Estimates for ideal, clean interfaces

compound & theory & remark & work of separation [J/m²] \\
\hline
SrPd2 (110) [Fd-3m]/Si3Ge (110) [P-4m2] [diamond structure (100)] interface & estimated r2SCAN+rVV10 & this method failed a lab check: work of separation & 2.8 \\